Surrogate-model predictions

4H-SiC, Pd_C-P_Si associate by estimated HSE06 -> pairing energy ((P_Si–Pd_C)^2+ from P_Si^+ + Pd_C^+, positive means attraction) 0.1 eV
HfO2 (Pca2_1, no. 29), O_i-P_Hf associate by estimated HSE06 -> pairing energy (neutral pair from neutral constituents, positive means attraction) 2.55 eV
monoclinic ZrO2, O_i-Be_Zr associate by ML-predicted HSE06 -> pairing energy (neutral pair from neutral constituents, positive means attraction) 1.8 eV
wurtzite AlN, Mn_Al-B_Al associate by ML-estimated HSE06 -> pairing energy ((B_Al–Mn_Al)^2+ from B_Al^0 + Mn_Al^2+, positive means attraction) 0.45 eV
c-Si, vanadium interstitial complexed with a substitutional silver atom by ML-estimated HSE06 -> pairing energy ((Ag_Si–vanadium_i)^0 from Ag_Si^- + vanadium_i^+, positive means attraction) 1.85 eV